These calculated values have been blurred a little, so none is exact

## fluorite CaF2, V_Ca-H_i pair
approximate HSE06 results
complex binding energy (V_Ca⁻² + H_i⁺¹ ⇌ (V_Ca-H_i)⁻¹, positive means attraction): 1.9 eV

## ferroelectric orthorhombic HfO2, Ti_Hf-H_i pair
approximate HSE06 results
complex binding energy (Ti_Hf⁻¹ + H_i⁻¹ ⇌ (Ti_Hf-H_i)⁻², positive means attraction): 0.3 eV

## zinc-blende InP (F-43m), Be_In-N_P pair
approximate HSE06 results
(+2/-1) charge transition level above the VBM: 0.24 eV

## C (Fd-3m), N_C-S_C pair
approximate HSE06 results
complex binding energy (neutral defects, positive means attraction): 2.57 eV

## 2H-WSe2, H_i-H_i pair
approximate HSE06 results
complex binding energy (H_i⁺¹ + H_i⁺¹ ⇌ (H_i-H_i)⁺², positive means attraction): -0.24 eV

## α-Al2O3, La_Al-Si_Al pair
approximate HSE06 results
remark: some electrons of La_Al–Si_Al(-3) may be the host's own; some electrons of Si_Al(-3) may be the host's own
complex binding energy (La_Al⁰ + Si_Al⁻³ ⇌ (La_Al-Si_Al)⁻³, positive means attraction): 1.23 eV

## zircon-type ZrSiO4, V_Zr-H_i pair
approximate HSE06 results
complex binding energy (V_Zr⁻² + H_i⁺¹ ⇌ (V_Zr-H_i)⁻¹, positive means attraction): 2.56 eV

## cubic Y2O3 (Ia-3), F_O-V_O pair
approximate HSE06 results
remark: F_O–v_O(-1) has rearranged away from the named sites
complex binding energy (F_O⁻¹ + V_O⁰ ⇌ (F_O-V_O)⁻¹, positive means attraction): 0.48 eV

## wurtzite ZnO, Cu_Zn-Zn_i pair
approximate HSE06 results
remark: Cu_Zn–Zn_i(+2) has rearranged away from the named sites
(+2/+1) charge transition level above the VBM: 1.1 eV

## beta-Ga2O3, F_O-Li_Ga pair
approximate HSE06 results
complex binding energy (F_O⁺¹ + Li_Ga⁺¹ ⇌ (F_O-Li_Ga)⁺², positive means attraction): 0.96 eV

## wurtzite AlN, B_Al-H_i pair
approximate HSE06 results
complex binding energy (B_Al⁰ + H_i⁻¹ ⇌ (B_Al-H_i)⁻¹, positive means attraction): 0 eV

## 4H-SiC, B_Si-Cl_C pair
approximate HSE06 results
complex binding energy (B_Si⁻¹ + Cl_C⁰ ⇌ (B_Si-Cl_C)⁻¹, positive means attraction): 1.89 eV

## wurtzite GaN (P63mc), Be on Ga's site next to P on N's site
approximate HSE06 results
remark: Be_Ga–P_N(+5) can rearrange into a lower defect; Be_Ga–P_N(+5) has rearranged away from the named sites; Be_Ga–P_N(+5) may not be converged; Be_Ga–P_N can rearrange into a lower defect
(+5/+1) charge transition level above the VBM: 0.76 eV

## TiO2 (P4_2/mnm), interstitial Ar (Ar_i) diffusion, rutile, net charge 0
approximate r2SCAN results
remark: In r2SCAN a form with the displaced host atom further from the guest, or the host further rearranged, lies up to 0.3 eV below the lowest compact form
barrier to migration in the [0 0 1] direction: 1.11 eV

## zinc-blende CdTe, Na_Cd-P_Te pair
approximate HSE06 results
(-1/-2) charge transition level above the VBM: 1.4 eV

## hexagonal GeO2, Al_Ge-Al_Ge pair
approximate HSE06 results
complex binding energy (E_F at midgap, positive means attraction): -0.58 eV